Approximate values: calculated results with some random noise added.

This section concerns N on O's site next to Si on Ga's site in InGaZnO4 (P2/m, an ordered alloy) (remark: the host may rearrange around N_O(+2)), whose binding energy (positive if they attract) (N_O(+2) + Si_Ga(+1) → N_O–Si_Ga(+3)) in approximate r2SCAN is -0.5 eV.
For Cl on O's site next to Zn on Ga's site in beta-Ga2O3 (C2/m), approximate r2SCAN gives the binding energy (positive if they attract) (Cl_O(+1) + Zn_Ga(-1) → Cl_O–Zn_Ga(0)) as about 0.81 eV.
The approximate HSE06 functional places the binding energy (positive if they attract) (C_i(0) + C_i(0) → C_i–C_i(0)) for C(i)–C(i) in 4H-SiC at about 5.58 eV.
With exchange and correlation described by approximate HSE06, the binding energy (positive if they attract) (Fermi level at the valence band's top) for H(i)–F(O) in rhombohedral LaAlO3 (#167) is -0.1 eV.
